Surrogate-model predictions

Q: What does an ML model of a dielectric-dependent hybrid + spin-orbit coupling give for Ba0.5Sr0.5HfO3/Ba0.5Pb0.5Sn0.25Ti0.75O3 on Y0.5Bi0.5ScO3(001) (remark: this method failed a lab check)?
A: The valence band offset (Ba0.5Sr0.5HfO3 relative to Ba0.5Pb0.5Sn0.25Ti0.75O3) is -1.04 eV.

Task: estimate the ML-r2SCAN with HSE06 band edges result for a H interstitial in tetragonal SiS2 in I-42d (in the growth that favours it most) (remark: further charges may be stable).
Answer: formation energy ΔEf with the Fermi level at the center of the bandgap 1.68 eV

Q: What does an ML model of the study of adsorption in HSE06 (starting from r2SCAN's structures) give for the (11-3) surface plane of monoclinic PtGa2Cu2SiS8 in C2?
A: The adsorption energy E_ads of CO calculated with the HSE06 hybrid functional is -1.12 eV.

Task: estimate the ML-r²SCAN result for the interface between Ni2Ge and GaAs(100).
Answer: interfacial energy per unit area (γ_int) 1.15 J m-2

Q: What does ML-r2SCAN+rVV10 give for trigonal CsScSe2O8 in P-3?
A: The estimated VBM–CBM gap is 4.83 eV.

Task: estimate the ML-r²SCAN result for the (110) surface plane of tetragonal BaLi2AsP in I4mm.
Answer: VBM depth below vacuum 2.67 eV

Q: What does ML-r2SCAN+rVV10 with HSE06 band edges give for the tetragonal SrMoO4(001)/hexagonal InN(10-10) interface?
A: The valence band offset (SrMoO4 relative to InN) is -2.67 eV.

Q: What does ML-r2SCAN, quasi-harmonic to first order give for tetragonal V4Ca4Ag4KO16F in I-4?
A: The r²SCAN orientation-averaged coefficient of linear thermal expansion at 300 K is 12.6 ppm/°C.

Q: What does ML-r2SCAN with HSE06 band edges give for the interface between PtGe2 and AlN(10-10) (remark: this method failed a lab check)?
A: The electron barrier height is 2.78 eV.

Task: estimate the ML-DD-RSH-CAM result for a substitutional F impurity at the Se site in monoclinic Sc4SeS5 in C2/m (remark: further charges may be stable).
Answer: transition level ε(0/+) measured from the VBM 1.22 eV

Q: What does ML-r²SCAN give for the (10-1) surface plane of monoclinic MnCd16Mg7S24 in Pm?
A: The γ_surf is 0.52 J m-2.

Q: What does ML-r2SCAN+rVV10 give for rhombohedral Ga3BiS3 in R-3m?
A: The estimated VBM–CBM gap is 0.30 eV.

Q: What does ML-r²SCAN give for monoclinic RhGa3O6 in P21/m?
A: The electronic contribution to the dielectric constant is 4.72.

Task: estimate the ML-r²SCAN result for triclinic Y2MoO12Pd3 in P-1.
Answer: static dielectric constant ε0 16.8

Task: estimate the ML-r2SCAN+rVV10 result for rhombohedral Sn3NaSbTe5 in R3m.
Answer: hole effective mass mp* 0.261 mₑ

Q: What does ML-HSE06 give for a C interstitial in triclinic C11H15NO in P-1 (remark: further charges may be stable)?
A: The transition level ε(0/+) measured from the VBM is 1.52 eV.

Task: estimate the ML-r2SCAN+rVV10 result for trigonal PdCdTeS6 in P312.
Answer: shear modulus 21.4 GPa

Task: estimate the ML-r2SCANh result for tetragonal MgCa6P6O23 in I-4.
Answer: static dielectric constant ε0 11.1

Task: estimate the ML-r2SCAN+rVV10 result for the (001) surface plane of monoclinic CuFeO2 in P21/m (from the bulk band edges).
Answer: VBM depth below vacuum 5.02 eV

Q: What does ML-r2SCAN with HSE06 band edges give for PdGe on GaN(10-10) (remark: this method failed a lab check)?
A: The electron barrier height is 1.18 eV.

Q: What does ML-r²SCAN give for tetragonal Tm2Ba3O5Cl2 in I4/mmm?
A: The hole effective mass mp* is 1.79 mₑ.

Task: estimate the ML-r²SCAN result for SrW on amorphous HfO2 (remark: a learned potential made the glass).
Answer: work per unit area to separate the interface without relaxation 2.47 J m-2

Q: What does ML-r²SCAN give for Bi3Zr on amorphous SiO2 (remark: a learned potential made the glass; this method failed a lab check)?
A: The effective workfunction Φ_eff is 4.10 eV.

Q: What does ML-HSE06 + spin-orbit coupling give for Al0.6875Ga0.3125P/Al0.125Ga0.875As0.25P0.75 on GaP(001) (remark: this method failed a lab check)?
A: The valence band offset (Al0.6875Ga0.3125P relative to Al0.125Ga0.875As0.25P0.75) is -0.55 eV.

Task: estimate the ML-r2SCAN+rVV10 result for monoclinic Ca5(WO3)4(OH)2·4H2O in P21/c.
Answer: hole effective mass mp* 9.0 mₑ

Q: What does ML-HSE06 + spin-orbit coupling give for the Hg0.625Zn0.375Se0.0625Te0.9375–ZnxMg1−xTe (x = 0.0625) heterointerface, (110) orientation, at the in-plane lattice constant of CdTe (remark: this method failed a lab check)?
A: The conduction band offset (Zn0.0625Mg0.9375Te relative to Hg0.625Zn0.375Se0.0625Te0.9375) is 1.65 eV.

Task: estimate the ML-r²SCAN result for the (001) surface plane of orthorhombic NiLa3 in Pnma.
Answer: γ_surf 0.83 J m-2

Q: What does ML-r2SCAN with hybrid band edges give for the interface between amorphous SiO1.71N0.19 and AlGaAs2 (remark: a learned potential made the glass; this method failed a lab check)?
A: The conduction band discontinuity (Si1O1.71N0.19 minus AlGaAs2) is 2.81 eV.

Q: What does ML-r²SCAN give for Sr3Ni on amorphous HfSiO4, interfacial oxygen 2 nm⁻² (remark: a learned potential made the glass)?
A: The work per unit area to separate the interface without relaxation is 2.34 J m-2.

Q: What does ML-r²SCAN give for BaSnIn in P213?
A: The Drude plasma energy ħΩ_p is 2.15 eV.

Task: estimate the ML-r2SCAN with HSE06's shift result for amorphous silicon yttrium niobium oxide (Si0.86Y0.08Nb0.06O1.99) (remark: a learned potential made the glass; this method failed a lab check).
Answer: estimated optical gap E_opt from Tauc extrapolation 5.16 eV

Q: What does ML-r²SCAN give for orthorhombic HgAg2SiS4 in Pmn21?
A: The static dielectric constant ε0 is 12.3.